{"formula": "amorphous Fe78Ti10Hf8Te4 oxide", "xc": "ML-r²SCAN", "remark": "a learned potential made the glass", "static dielectric constant": 17}
{"formula": "Ta71Te12S17 glass", "xc": "ML-r2SCAN+rVV10", "remark": "a learned potential made the glass", "formation energy [eV/atom]": -0.2}
{"formula": "Ge0.52Al0.45Ba0.03O1.496N0.166 glass", "xc": "ML-r2SCAN+rVV10", "remark": "a learned potential made the glass", "Young's modulus [GPa]": 103}
{"formula": "trigonal Ag2NaFrSe2", "sg": "P-3m1", "xc": "ML-r2SCAN+rVV10", "electron effective mass [m_e]": 0.10}
{"formula": "PdSb2 on Ge(110)", "xc": "ML-r2SCAN with HSE06 band edges", "remark": "this method failed a lab check", "electron barrier [eV]": 0.7}
{"formula": "Na(100) (Im-3m)/CaO2(001) (I4/mmm) interface", "xc": "ML-r2SCAN+rVV10 with HSE06 band edges", "remark": "this method failed a lab check", "electron barrier [eV]": 2.0}
{"formula": "(ZrO2)0.52(SiO2)0.39(TiO2)0.09 glass", "xc": "ML-r2SCAN+rVV10", "remark": "a learned potential made the glass", "Young's modulus [GPa]": 99}
{"formula": "V2GaC(0001) (P6_3/mmc) on a NdPt2(111) (Fd-3m) substrate", "xc": "ML-r2SCAN+rVV10", "remark": "this method failed a lab check", "work of separation [J/m²]": 3.9}
{"formula": "hexagonal lithium metaarsenite", "sg": "P-6m2", "xc": "ML-r²SCAN", "shear modulus [GPa]": 25}
{"formula": "β-AlIn0.5Ga0.5O3/β-Al1.5In0.5O3 on β-AlIn0.25Ga0.75O3(010)", "xc": "an ML model of a dielectric-dependent hybrid + SOC", "remark": "this method failed a lab check", "hole barrier from the first layer into the second [eV]": 0.2}
{"formula": "monoclinic InZnAgSe3", "sg": "Cm", "case": "(010) surface plane, from the bulk band edges", "xc": "ML-r2SCAN+rVV10", "ionization potential [eV]": 5.3}
{"formula": "Ga0.4375In0.5625As/Al0.6875Ga0.3125As0.375Sb0.625 interface grown on InP(001)", "xc": "ML-HSE06 + SOC", "remark": "this method failed a lab check", "hole barrier from the first layer into the second [eV]": -0.2}
{"formula": "trigonal Pb5Sb5O14", "sg": "P-3m1", "case": "(10-10) surface plane", "xc": "ML-r²SCAN", "surface energy [J/m2]": 0.2}
{"formula": "PtGe2/Ga2AsSb(001)", "xc": "ML-r2SCAN with HSE06 band edges", "remark": "this method failed a lab check", "electron barrier [eV]": 0.3}
{"formula": "amorphous Fe46Si43B11", "xc": "ML-r²SCAN", "remark": "a learned potential made the glass", "formation energy [eV/atom]": 0.0}
{"formula": "GaSb0.6875As0.3125/AlSb interface grown on InP(001)", "xc": "ML-HSE06 + SOC", "remark": "this method failed a lab check", "electron barrier from the first layer into the second [eV]": 0.2}